Machine-learning estimates, not calculations

polar orthorhombic HfO2, Si atom occupying an O site paired with a W atom occupying a Hf site | estimated HSE06 (remark: shallow levels aren't counted) | +4/+2 thermodynamic level (from VBM) 2.47 eV
4H-SiC (space group P63mc), As atom occupying a C site next to a Sc atom occupying a Si site | estimated HSE06 (remark: shallow levels aren't counted) | +1/0 charge-state transition energy above the VBM 0.36 eV
sapphire (Al2O3), F-on-O substitution immediately neighbouring one Fe atom in place of a host Al atom | surrogate HSE06 (remark: shallow levels aren't counted) | location of ε(+3/+2) above the valence band edge 0.03 eV
argutite (GeO2), Na replacing a Ge atom paired with P in place of one O atom | surrogate HSE06 (remark: shallow levels aren't counted) | ε(-2/-3) above the valence band maximum 2.89 eV